Learned estimates of DFT results for materials that may not exist (not calculations):

Within ML-HSE06 hybrid DFT, amorphous Si75Ta15Y10 oxynitride with 15% N (remark: a learned potential made the glass) is found to have an estimated gap with tail states of 4.09 eV. melt-quenched amorphous Ge-S-Te-Si (27 at.% S, 17 at.% Te and 11 at.% Si, balance Ge) was studied in ML-HSE06 hybrid DFT (remark: a learned potential made the glass), where its estimated band gap excluding tail states equals 1.66 eV. melt-quenched amorphous Se-Al-S-Sb (13 at.% Al, 12 at.% S and 7 at.% Sb, balance Se) was studied in ML-r2SCAN+D3 (remark: a learned potential made the glass), where its estimated band gap excluding tail states equals 1.36 eV. melt-quenched amorphous Si29.3Y6O58.9N5.8 was studied in ML-HSE06 hybrid DFT (remark: a learned potential made the glass), where its estimated gap with tail states equals 5.11 eV. amorphous Ge25Sb15Te32Se28 was studied in ML-HSE06 hybrid DFT (remark: a learned potential made the glass), where its estimated band gap excluding tail states equals 1.54 eV. amorphous As69Al31 oxynitride with 28% N was studied in ML-r2SCAN meta-GGA (remark: a learned potential made the glass), where its estimated gap with tail states equals 2.69 eV. Within ML-r2SCAN meta-GGA, amorphous Sb48Al32Sc20 oxynitride with 25% N (remark: a learned potential made the glass) is found to have an estimated gap with tail states of 2.38 eV. Within ML-r2SCAN meta-GGA, amorphous Si58Sc42 oxide (remark: a learned potential made the glass) is found to have an estimated gap with tail states of 4.30 eV. amorphous Si57Al26Sc10La7 oxide was studied in ML-r2SCAN meta-GGA (remark: a learned potential made the glass), where its estimated gap with tail states equals 4.31 eV. amorphous As76Mg24 oxide was studied in ML-HSE06 hybrid DFT (remark: a learned potential made the glass), where its estimated gap with tail states equals 4.38 eV. Within ML-HSE06 hybrid DFT, amorphous Ge46Si11Sb43 (remark: a learned potential made the glass) is found to have an estimated band gap excluding tail states of 1.37 eV. Within ML-HSE06 hybrid DFT, amorphous Si91Sc5Mn4 oxynitride with 31% N (remark: a learned potential made the glass) is found to have an estimated gap with tail states of 4.24 eV. Within ML-HSE06 hybrid DFT, amorphous La50Si40Ta10 oxynitride with 40% N (remark: a learned potential made the glass) is found to have an estimated gap with tail states of 3.84 eV. Within ML-HSE06 hybrid DFT, melt-quenched amorphous Si-Al-Ti-O (cation ratio Si:Al:Ti = 79:15:6) (remark: a learned potential made the glass) is found to have an estimated gap with tail states of 4.88 eV. Within ML-HSE06 hybrid DFT, melt-quenched amorphous silicon yttrium strontium oxide (Si0.54Y0.34Sr0.12O1.71) (remark: a learned potential made the glass) is found to have an estimated gap with tail states of 5.65 eV. Within ML-HSE06 hybrid DFT, melt-quenched amorphous silicon titanium yttrium oxide (Si0.36Ti0.36Y0.28O1.86) (remark: a learned potential made the glass) is found to have an estimated gap with tail states of 4.51 eV. melt-quenched amorphous Ge-S-Se-Si-Sb (28 at.% S, 25 at.% Se, 12 at.% Si and 7 at.% Sb, balance Ge) was studied in ML-r2SCAN+D3 (remark: a learned potential made the glass), where its estimated band gap excluding tail states equals 1.70 eV. amorphous Al69Ge15Mg10Ti6 oxide was studied in ML-r2SCAN meta-GGA (remark: a learned potential made the glass), where its estimated gap with tail states equals 3.52 eV. Within ML-r2SCAN meta-GGA, amorphous Ga89Sc6Be5 oxynitride with 39% N (remark: a learned potential made the glass) is found to have an estimated gap with tail states of 2.39 eV. melt-quenched amorphous Se-Ge-Sb-Si (25 at.% Ge, 7 at.% Sb and 7 at.% Si, balance Se) was studied in ML-HSE06 hybrid DFT (remark: a learned potential made the glass), where its estimated band gap excluding tail states equals 2.20 eV. Within ML-HSE06 hybrid DFT, amorphous Sb28Ge30Se27Te15 (remark: a learned potential made the glass) is found to have an estimated band gap excluding tail states of 1.37 eV. melt-quenched amorphous Sr37.1Al13O36.4N13.5 was studied in ML-HSE06 hybrid DFT (remark: a learned potential made the glass), where its estimated gap with tail states equals 2.61 eV. melt-quenched amorphous As-Te-Se-Si-Ge (25 at.% Te, 14 at.% Se, 10 at.% Si and 3 at.% Ge, balance As) was studied in ML-r2SCAN+D3 (remark: a learned potential made the glass), where its estimated band gap excluding tail states equals 1.30 eV. melt-quenched amorphous titanium silicon strontium oxide (Ti0.51Si0.35Sr0.14O1.86) was studied in ML-HSE06 hybrid DFT (remark: a learned potential made the glass), where its estimated gap with tail states equals 4.37 eV.